Surrogate-model predictions

estimated r2SCAN meta-GGA predicts that migration of the Ti interstitial in bixbyite In₂O₃ in Ia-3, no. 206 (q = +3) has a migration barrier of 1.5 eV.